Formula; Symmetry; Case; Theory; Remark; Result
Sm2O2Te; I4/mmm; (001) surface; ML-DFT-r2SCAN; 4f levels left out; ionization energy 6.2 eV
SrF2(111) on an AlInN2(100) [wurtzite (11-20)] substrate; -; -; ML-r2SCAN+rVV10; this method failed a lab check; work of separation 1.2 J/m²
CoCrTeO6; No. 163; -; ML-r2SCAN+U; without LO-TO splitting; highest zone-center phonon 702 cm⁻¹
Rh7Pd5; No. 12; vacancy-mediated rhodium self-diffusion, path: the easiest; ML-r2SCAN on a learned potential's paths; -; migration barrier 1.5 eV
Ba8PdO2(001) surface; No. 12; -; an ML model of the study of adsorption in HSE06+D4 (starting from r2SCAN's structures); -; adsorption energy of COOH by HSE06+D4 -1.9 eV
non-crystalline Al0.62Y0.38O0.6N0.6; -; -; ML-DFT-r2SCAN; a learned potential made the glass; static dielectric constant 14
YIr2; No. 227; Ir_Y + Y_Ir antisite pair, charge: 0; ML-DFT-r2SCAN; -; energy to exchange two nearby atoms 4.4 eV
U2Ni2AgAuAl2; R-3m; -; ML-DFT-r2SCAN; -; plasma frequency 2.3 eV
Ca6MoWO10; C2/c; (110) surface, from the bulk band edges; ML-DFT-r2SCAN; -; ionization energy 2.4 eV
TiO2; No. 14; point defect Al_Ti; ML-DD-RSH-CAM; further charges may be stable; transition level above valence band (0/-1) 1.1 eV
Ba2YWS6; No. 84; -; ML-DFT-HSE06; -; predicted band gap 0.5 eV
SbP2N4; No. 160; -; ML-r2SCAN and r2SCAN+rVV10; -; static dielectric constant 13
Fm-3m NaF(100) on Pmc21 AlGaN2(010) [wurtzite (10-10)]; -; -; ML-r2SCAN+rVV10; this method failed a lab check; work of separation 0.7 J/m²
Sb2Te2O; R-3m; (01-18) surface, from the bulk band edges; ML-DFT-HSE06; -; ionization energy 4.6 eV
Ge0.59375Si0.40625–Ge0.53125Si0.46875 heterointerface, pseudomorphic on Ge0.90625Sn0.09375(001); -; -; ML-HSE06+SOC; this method failed a lab check; electron barrier from the first layer into the second -0.1 eV
SrSnO3–BiAlO3 heterointerface, pseudomorphic on LaAl0.5Ga0.5O3(001); -; -; an ML model of a dielectric-dependent hybrid+SOC; this method failed a lab check; hole barrier from the first layer into the second -1.4 eV
Mg2B5; No. 12; -; ML-DFT-r2SCAN; -; plasma frequency 4.8 eV
Sn4Se3S5(001) surface; No. 84; -; ML-r2SCAN+rVV10; -; ionization energy 6.3 eV
Ge2InBi5; Cm; (001) surface; ML-r2SCAN+rVV10; -; surface energy 0.4 J/m²
Cd2Sn2AsP3; No. 5; -; ML-r2SCAN+rVV10; -; bulk modulus 65 GPa
Ca3In4O9; P21/c; -; ML-DFT-HSE06; -; predicted band gap 3.4 eV
BaGeO3; No. 15; point defect N_O; ML-r2SCAN with HSE06 band edges; further charges may be stable; transition level above valence band (0/-1) 2.2 eV
non-crystalline Al0.58Si0.42O1.54N0.12; -; -; ML-r2SCAN with HSE06's shift; "a learned potential made the glass; this method failed a lab check"; predicted Tauc gap 5.9 eV
amorphous Hf68Zr17Nb15 oxide; -; -; ML-r2SCAN+rVV10; a learned potential made the glass; Young's modulus 138 GPa